Surrogate-model predictions

Q: What does surrogate r²SCAN+rVV10 give for P6/mmm TiB2(10-11) on P4/mmm NbIr(101)?
A: The work of separation is 4.3 J/m^2.

Task: estimate the surrogate r²SCAN+rVV10 result for Fm-3m Pt(100) on F-43m ZnSe(110) (remark: this method failed a lab check: work of separation).
Answer: work of separation 2.1 J/m^2

Task: estimate the surrogate r²SCAN+rVV10 result for a film of V₃Sb (110) (Pm3̄n) on Cu₂GeTe₃ (010) (Imm2).
Answer: work of separation 3.5 J/m^2

Task: estimate the surrogate r²SCAN+rVV10 result for the interface between Mo (110) and TiAl-terminated Ti₃AlC (111) (antiperovskite structure) (remark: this method has passed no lab check, and failed one on pairs that react).
Answer: work of separation 5.2 J/m^2

Q: What does surrogate r²SCAN+rVV10 give for R3c ZnSnO3(11-20) on P42/mnm MgF2(100)?
A: The work of separation is 2.1 J/m^2.

Q: What does surrogate r²SCAN+rVV10 give for a film of NbO (100) (Pm3̄m) on YPO₄ (110) (I4₁/amd) (remark: this method failed a lab check: work of separation)?
A: The work of separation is 1.4 J/m^2.

Q: What does surrogate r²SCAN+rVV10 give for a film of CuAl (112̄) (C2/m) on MoS₂ (0001) (R3m) (remark: this method failed a lab check: work of separation)?
A: The work of separation is 0.6 J/m^2.

Task: estimate the surrogate r²SCAN+rVV10 result for a film of ScAl₃N₄ (010) (Cm) [wurtzite (11-20)] on Ba₅Ta₄O₁₅ (0001) (P3̄m1).
Answer: work of separation 1 J/m^2

Task: estimate the surrogate r²SCAN+rVV10 result for a film of TaP (101) (I4₁md) on PbS (100) (Fm3̄m) (remark: this method failed a lab check: work of separation).
Answer: work of separation 1.7 J/m^2

Task: estimate the surrogate r²SCAN+rVV10 result for a film of KI (110) (Fm3̄m) on LaOCl (001) (P4/nmm).
Answer: work of separation 0.2 J/m^2

Task: estimate the surrogate r²SCAN+rVV10 result for a film of FePt (101) (P4/mmm) on Ta₂B (101) (I4/mcm).
Answer: work of separation 4.2 J/m^2

Task: estimate the surrogate r²SCAN+rVV10 result for a film of W (111) (Im3̄m) on Nd₂O₂Se (0001) (P3̄m1) (remark: this method failed a lab check: work of separation).
Answer: work of separation 2 J/m^2

Task: estimate the surrogate r²SCAN+rVV10 result for a film of HfH₂ (101) (I4/mmm) on RbLuSe₂ (0001) (R3̄m) (remark: this method failed a lab check: work of separation).
Answer: work of separation 0.2 J/m^2

Q: What does surrogate r²SCAN+rVV10 give for a film of LaOBr (001) (P4/nmm) on Sr₃V₂O₈ (0001) (R3̄m)?
A: The work of separation is 0.3 J/m^2.

Task: estimate the surrogate r²SCAN+rVV10 result for a film of VTc (111) (Pm3̄m) on YPt₃ (111) (Pm3̄m).
Answer: work of separation 3.9 J/m^2

Task: estimate the surrogate r²SCAN+rVV10 result for a film of K₂MgH₄ (001) (I4/mmm) on Rb₂S (111) (Fm3̄m).
Answer: work of separation 0.2 J/m^2

Task: estimate the surrogate r²SCAN+rVV10 result for the interface between Sb (0001) and WB (112) (α-MoB structure) (remark: this method has passed no lab check, and failed one on pairs that react).
Answer: work of separation 1.2 J/m^2

Task: estimate the surrogate r²SCAN+rVV10 result for a film of Ti (101̄1) (P6₃/mmc) on BaO₂H₂ (001) (P2₁/c) (remark: this method failed a lab check: work of separation).
Answer: work of separation 1.5 J/m^2

Q: What does surrogate r²SCAN+rVV10 give for a film of YInO₃ (101̄0) (P6₃cm) on CaTe (100) (Fm3̄m)?
A: The work of separation is 1.5 J/m^2.

Task: estimate the surrogate r²SCAN+rVV10 result for a film of TaB₂ (101̄1) (P6/mmm) on CaCl₂ (110) (Pnnm) (remark: this method failed a lab check: work of separation).
Answer: work of separation 0.4 J/m^2

Q: What does surrogate r²SCAN+rVV10 give for P63/mmc Ti(10-11) on Pnma SrNbO3(010)?
A: The work of separation is 3.3 J/m^2.

Task: estimate the surrogate r²SCAN+rVV10 result for Fd-3m LaNi2(100) on Pm-3m HoTl(110).
Answer: work of separation 2.4 J/m^2

Task: estimate the surrogate r²SCAN+rVV10 result for a film of TiRe (100) (Pm3̄m) on Th₂N₂Te (101) (I4/mmm) (remark: this method failed a lab check: work of separation).
Answer: work of separation 2.2 J/m^2

Q: What does surrogate r²SCAN+rVV10 give for a film of Ti₂GaC (0001) (P6₃/mmc) on NiAl (111) (Pm3̄m)?
A: The work of separation is 4.4 J/m^2.

Task: estimate the surrogate r²SCAN+rVV10 result for Fddd TiGe2(010) on I4/mcm Zr2Ni(110).
Answer: work of separation 3.9 J/m^2

Q: What does surrogate r²SCAN+rVV10 give for a film of PdSb₂ (111) (Pa3̄) on NbSi₂ (0001) (P6₂22)?
A: The work of separation is 2.9 J/m^2.

Task: estimate the surrogate r²SCAN+rVV10 result for a film of Ti₅Se₄ (110) (I4/m) on HoMg (100) (Pm3̄m).
Answer: work of separation 1.8 J/m^2

Task: estimate the surrogate r²SCAN+rVV10 result for a film of Mg (101̄0) (P6₃/mmc) on NbPd₃ (101) (I4/mmm).
Answer: work of separation 3 J/m^2

Task: estimate the surrogate r²SCAN+rVV10 result for a film of MoP (0001) (P6̄m2) on YCo₅ (0001) (P6/mmm).
Answer: work of separation 4.7 J/m^2

Q: What does surrogate r²SCAN+rVV10 give for a film of Ag (110) (Fm3̄m) on MoP₂ (010) (Cmc2₁)?
A: The work of separation is 1.5 J/m^2.

Q: What does surrogate r²SCAN+rVV10 give for a film of HfW₂ (111) (Fd3̄m) on Ar (111) (Fm3̄m) (remark: this method failed a lab check: work of separation)?
A: The work of separation is 0.2 J/m^2.

Task: estimate the surrogate r²SCAN+rVV10 result for a film of PtCoO₂ (011̄2) (R3̄m) on Ti₂N (210) (P4₂/mnm).
Answer: work of separation 4 J/m^2